Estimates from a network trained on simulations for possibly hypothetical materials (not first-principles results).

crystal  theory  remark  formation energy [eV/atom]
amorphous 51.9SiO2-25.2Y2O3-23Al2O3 (mol%)  ML-r²SCAN  a learned potential made the glass  -3.30